Approximate values from a learned model for possibly hypothetical materials (not first-principles results):

When ZnCo7Tc2B7 (Pmmm) is calculated with ML-DFT (r2SCAN), the resistivity ρ at 300 K is 32.6 uOhm cm.
When the MnTi4(VO4)6 (0001) surface (R-3) (from the bulk band edges) is calculated with ML-hybrid DFT (HSE06), the VBM depth below vacuum is 8.45 eV.
When the SiGe(110)/BeAu interface is calculated with ML-DFT (r2SCAN), the energy per unit interface area is 0.83 J m-2.
We ran ML-r2SCAN+rVV10 with HSE06 band edges on Li at the Hg position (Li_Hg) in ordered Hg0.75Cd0.25S (I-42m) (remark: further charges may be stable) and found that its ε(+/0) − E_v is 0.04 eV.
When Co and Si on each other's sites in YCoSi2 (Cmcm) (charge: 0) is calculated with ML-DFT (r2SCAN), the E_f (close antisite pair) is 0.56 eV.
When amorphous CoCNH (atomic ratio Co:C:N:H = 39:17:15:29, mass density 2.721 g cm⁻³) is calculated with ML-r2SCAN+rVV10 (remark: a learned potential made the glass), the elastic modulus is 271 GPa.
When BaMnO3 (P63/mmc) is calculated with ML-r2SCAN+rVV10 (remark: without LO-TO splitting), the highest Γ-point phonon frequency is 728 1/cm.
When CaSnF6 (Fm-3m) is calculated with ML-DFT (r2SCAN), the effective mass of a hole (m*_h) is 6.4 mₑ.
We ran ML-DFT (r2SCAN) on the Zr2PNO9 (110) surface (Cc) (from the bulk band edges) and found that its VBM depth below vacuum is 8.46 eV.
We ran ML-DFT (r2SCAN) on amorphous Ti66Si22Mg12 oxynitride with 37% N (remark: a learned potential made the glass) and found that its form. energy is -2.17 eV/atom.
When YCr2As3 (P2_1/m) is calculated with ML-DFT (r2SCAN), the rigidity modulus is 54 GPa.
We ran ML-DFT (r2SCAN) on TiRuAl (P-62m) and found that its unscreened plasma frequency is 2.00 eV.
When BeTa in contact with a-ZrO2, interfacial oxygen 7 nm⁻² is calculated with ML-DFT (r2SCAN) (remark: a learned potential made the glass), the unrelaxed interfacial separation energy per unit area is 2.94 J m-2.
We ran ML-DFT (r2SCAN) on La4Rh3 on Ge(110) and found that its energy per unit interface area is -0.74 J m-2.
We ran ML-hybrid DFT (HSE06) on amorphous Si61Al33Sr6 oxide (remark: a learned potential made the glass) and found that its estimated electronic band gap taking tail states into account is 5.72 eV.
We ran ML-r2SCAN+rVV10 with HSE06 band edges on a PtAl(111)/CaS(100) Schottky contact (remark: this method failed a lab check) and found that its Schottky barrier Φ_n is 1.15 eV.
When the Mo(111)–single-layer MoSSe (S side down) interface is calculated with ML-r2SCAN+rVV10, the unrelaxed separation energy per unit area is 2.41 J m-2.
We ran ML-DFT (r2SCAN) on Ti4TeN3 (P63/mmc) and found that its formation enthalpy is -1.51 eV/atom.
When the (10-11) surface of Li3FeF6 (R-3) is calculated with ML-DFT (r2SCAN), the VBM depth below vacuum is 6.90 eV.
We ran an ML model of the study of adsorption in HSE06 (starting from r2SCAN+rVV10's structures) on the In3PaSn2Te6 (010) surface (C2/m) and found that its DFT-HSE06 adsorption energy of atomic sulfur is 0.15 eV.
We ran ML-r2SCAN+rVV10 on the CuNiAgBi2Pd (10-10) surface (P6_3/mmc) and found that its work function φ is 4.33 eV.
When the Al0.1875Ga0.8125As0.25P0.75/InxAl1−xP (x = 0.25) heterojunction, (001) orientation, at the in-plane lattice constant of In0.875Al0.125P is calculated with ML-HSE06 + SOC (remark: this method failed a lab check), the CBM of In0.25Al0.75P relative to Al0.1875Ga0.8125As0.25P0.75 is -0.03 eV.
When amorphous Hf22.1Zr8.1Al3.7O66 is calculated with ML-r2SCAN+rVV10 (remark: a learned potential made the glass), the elastic modulus is 149 GPa.
We ran ML-HSE06 + SOC on the AlxGa1−xSb (x = 0.125)/In0.1875Al0.8125As0.4375Sb0.5625 heterojunction, (001) orientation, at the in-plane lattice constant of InP (remark: this method failed a lab check) and found that its CBM of In0.1875Al0.8125As0.4375Sb0.5625 relative to Al0.125Ga0.875Sb is 0.01 eV.
We ran ML-r2SCAN+rVV10 on Na2Y2ZrSe6 (C2/m) (temperature: 300) and found that its average LTC at room temperature excluding isotope scattering, from r2SCAN Boltzmann transport calculations is 2.24 W m-1 K-1.
We ran ML-DFT (r2SCAN) on GdGe39PSe8S31 (P1) and found that its bulk modulus B_0 is 21.6 GPa.
We ran ML-DFT (r2SCAN) on Pb3As2O7 (P2_1/c) and found that its estimated bandgap energy is 3.44 eV.
When the PbHfO3/BaTiO3 heterojunction, (001) orientation, at the in-plane lattice constant of SrZr0.75Hf0.25O3 is calculated with an ML model of a dielectric-dependent hybrid + SOC (remark: this method failed a lab check), the CBM of BaTiO3 relative to PbHfO3 is -0.81 eV.
We ran ML-DFT (r2SCAN) on Co2Re3Zn (R-3m) and found that its formation enthalpy is 0.17 eV/atom.
We ran ML-DFT (r2SCAN) on Zr2MnAs (Amm2) and found that its formation enthalpy is -0.74 eV/atom.
We ran ML-r2SCAN+rVV10 with HSE06 band edges on the Lu2Sn2O7(110)/trigonal SiO2(01-11) interface and found that its VBM of Lu2Sn2O7 relative to SiO2 is 1.00 eV.
When Mg on Sm's site in Sm3Au3Bi4 (I-43d) (in the growth that favours it most) is calculated with ML-r2SCAN+rVV10 with HSE06 band edges (remark: further charges may be stable), the formation energy (E_F = E_g/2) is 0.93 eV.